Formula & Symmetry & Case & Functional & Remark & Result \\
\hline
Pb2HgO2I2 & C2/m & Pb vacancy, in the growth that favours it most & ML-r2SCAN with HSE06 band edges & further charges may be stable & formation energy ΔE$_f$ with the Fermi level at the center of the bandgap 1.36 eV \\
BaSc$_2$Si$_3$O$_{10}$ & P2$_1$/m & magnesium dopant on a scandium site (MgSc), in the growth environment that most promotes this defect & ML-r2SCAN with HSE06 band edges & further charges may be stable & formation energy ΔE$_f$ with the Fermi level at the center of the bandgap -0.42 eV \\
BiNbO$_4$ & Pnna & arsenic dopant on a bismuth site (AsBi) & an ML model of the study of a defect (r2SCAN, against HSE06's band edges) & further charges may be stable & ΔE$_f$ of the defect at midgap under optimal growth conditions for its formation 0.98 eV \\
ZnGeO$_3$ & R3c & antimony dopant on a germanium site (SbGe), in the growth environment that most promotes this defect & ML-r2SCAN with HSE06 band edges & further charges may be stable & formation energy ΔE$_f$ with the Fermi level at the center of the bandgap -0.82 eV \\
YSc2In3Se6 & C2/m & Dy on Y's site, in the growth that favours it most & ML-r2SCAN+rVV10 with HSE06 band edges & further charges may be stable & formation energy ΔE$_f$ with the Fermi level at the center of the bandgap 0.01 eV \\
GaAl$_3$Sb$_4$ & P$\bar{4}$3m & mercury dopant on a gallium site (HgGa) & an ML model of the study of a defect (r2SCAN+rVV10, against HSE06's band edges) & further charges may be stable & ΔE$_f$ of the defect at midgap under optimal growth conditions for its formation 0.40 eV \\
Cu$_2$ZnGeTeS$_3$ & Cm & cobalt dopant on a copper site (CoCu) & an ML model of the study of a defect (r2SCAN, against HSE06's band edges) & further charges may be stable & ΔE$_f$ of the defect at midgap under optimal growth conditions for its formation 0.62 eV \\
BaLu2O4 & Pnma & Tc on Lu's site, in the growth that favours it most & ML-r2SCAN with HSE06 band edges & further charges may be stable & formation energy ΔE$_f$ with the Fermi level at the center of the bandgap 0.89 eV \\
Sc$_2$BeHg$_2$S$_6$ & Pc & beryllium-on-mercury antisite (BeHg), in the growth environment that most promotes this defect & ML-r2SCAN with HSE06 band edges & further charges may be stable & formation energy ΔE$_f$ with the Fermi level at the center of the bandgap 0.25 eV \\
HgCd$_2$Te$_3$ & Cmc2$_1$ & germanium dopant on a tellurium site (GeTe), in the growth environment that most promotes this defect & ML-r2SCAN+rVV10 with HSE06 band edges & further charges may be stable & formation energy ΔE$_f$ with the Fermi level at the center of the bandgap 2.00 eV \\
Rb$_2$SrF$_4$ & Pbam & barium dopant on a rubidium site (BaRb) & an ML model of the study of a defect (r2SCAN+rVV10, against HSE06's band edges) & further charges may be stable & ΔE$_f$ of the defect at midgap under optimal growth conditions for its formation -2.25 eV \\
CdIn$_4$P$_4$Se & R3m & manganese dopant on an indium site (MnIn), in the growth environment that most promotes this defect & ML-r2SCAN+rVV10 with HSE06 band edges & further charges may be stable & formation energy ΔE$_f$ with the Fermi level at the center of the bandgap 0.86 eV \\